None of the values below was calculated or measured; each is a machine-learned estimate of what the named method would yield. Some random noise has been added.

The ML-estimated r2SCAN value of the work of separation for Mo-terminated Mo2B(001) coated with Au(111), with B at an areal density of 9.8 nm^-2 at the boundary (remark: not checked against measurements) is about 2.3 J m⁻².
Evaluating the relaxed work of separation (impurity left on the energetically preferred surface) for Sb(0001) bonded to TaN-terminated ε-TaN-type TaN(11-21) with Zr impurities at 1.1e15 cm⁻² in between (remark: this method has passed no lab check, and failed one on pairs that react) with ML-estimated r2SCAN+rVV10 gives 2.9 J m⁻².
Evaluating the relaxed work of separation (impurity left on the energetically preferred surface) for Cr(110) deposited over O at 4.2 atoms per nm² on VN(110) (remark: not checked against measurements) with ML-estimated r2SCAN gives 2.8 J m⁻².
With the ML-estimated r2SCAN+rVV10 functional, the film-substrate work of separation (including relaxation, with the impurity remaining on the surface where it is more stable) for a film of Pd(111) on MgAl2O4(001) with 3.1 Al atoms per square nanometre at the interface (remark: this method failed a lab check: a work of adhesion's change between two substrates) works out to 1.55 J m⁻².
Result for the Ir(001)/TiO2-terminated BaTiO3(001) junction incorporating B at 0.22 monolayer coverage (remark: not checked against measurements), ML-estimated r2SCAN level, relaxed separation energy per unit area: about 1.6 J m⁻².
The relaxed work of separation (cost per unit area of detaching the film, with the impurity on the more favourable face) that ML-estimated r2SCAN+rVV10 assigns to Tl(0001) on Mo2C(110) with 3.3e14 H atoms per square centimetre trapped beneath the film (remark: this method has passed no lab check, and failed one on pairs that react) is 1.79 J m⁻².
Next is the Pd(111)/baddeleyite-type HfO2(111) interface after the addition of 0.40 ML of N (remark: this method failed a lab check: a work of adhesion's change between two substrates), where ML-estimated r2SCAN+rVV10 puts the work of adhesion (energy per area to part the interface into relaxed surfaces, leaving the impurity where the energy is lower) at 0.9 J m⁻².
The relaxed adhesion energy (work per area to split the interface, minimized over which surface keeps the impurity) that ML-estimated r2SCAN+rVV10 assigns to the Sn(100)/Ta2O5(100) stack with C at 12.2 atoms per nm² between the layers (remark: this method failed a lab check: a work of adhesion's change between two substrates) is about 0.78 J m⁻².
